Surrogate-model predictions for known or invented materials.

According to ML-r²SCAN with hybrid band edges, the interface between a-Al₀.₅Ti₀.₅O₁.₅N₀.₁₇ and MoSe₂ monolayer (remark: a learned potential made the glass; this method failed a lab check) has an electron barrier of 0.52 eV. At the ML-r²SCAN+rVV10 with HSE06 band edges level, TiAl(101) on Sc₂Si₂O₇(111) shows an electron barrier of 1.70 eV. At the ML-r2SCAN level, AgZn on InP(110) shows an interface energy of 0.67 J/m². At the ML-PBE0 level, CuZrTiO5 (space group P212121) shows an electronic permittivity of 4.70. At the ML-r2SCAN level, CoCr₂Se₄ (space group C2/m) shows a static dielectric constant of 18.7. At the ML-r2SCAN level, Ni₃B on top of CdTe(001) shows an interface energy of 1.29 J/m². According to ML-r2SCAN, a (1 0 2)-oriented surface of CeHg₂F₈ (space group I4̄2m) (from the bulk band edges) has an ionization energy of 8.61 eV. According to ML-HSE06, melt-quenched amorphous Si₀.₅₂Y₀.₃₃Ta₀.₁₅O₁.₉₁ (remark: a learned potential made the glass) has a predicted gap with tail states of 5.33 eV. At the ML-r²SCAN+rVV10 with HSE06 band edges level, the cubic RuAl(110)/tetragonal BaSrTi₂O₆(100) [perovskite (110)] interface (remark: this method failed a lab check) shows an electron barrier of 0.15 eV. According to ML-r²SCAN+D3, melt-quenched amorphous Ge₀.₂₂Te₀.₁₁S₀.₆₇ (remark: a learned potential made the glass) has a formation energy of -0.14 eV/atom. At the ML-r²SCAN with HSE06 band edges level, Rh₂Ge on top of Si(001), with N segregation (remark: this method failed a lab check) shows an electron barrier of 0.69 eV. According to ML-DD-r²SCANH, Cu₉O₈(O₂) (space group P1̄) has a predicted band gap of 1.02 eV. At the ML-r2SCAN level, YMgAl (space group P4̄m2) shows a bulk modulus of 58 GPa. At the ML-r²SCAN+D3 level, melt-quenched amorphous Al₀.₁₁Ge₀.₁₆As₀.₁₁Te₀.₆₂ (remark: a learned potential made the glass) shows a predicted gap without tail states of 1.04 eV. According to ML-r2SCAN, Ba3Cu2Mn9 (space group Immm) has a plasma frequency of 1.80 eV. At the ML-r²SCAN+rVV10 level, a (101̄0)-oriented surface of Ta₃TeS₃ (space group P6₃/m) shows a surface energy of 0.78 J/m².